Estimated by a model fitted to DFT

monoclinic HfO2, Cd on Hf's site next to Sr on Hf's site by estimated HSE06 (remark: shallow levels aren't counted) → ε(+1/0) − E_V 0.39 eV